Surrogate-model predictions

bulk hexagonal BN, Ba interstitial [+2] by estimated HSE06 → kinetic barrier to long-range diffusion 0.63 eV